A fitted model's guesses:

1. Hf₃Ti₆N₈(10-12) slab (P-31m, no. 162): an ML model of the study of adsorption in HSE06+D4 (starting from r²SCAN's structures) H adsorption energy (HSE06+D4) -1.0 eV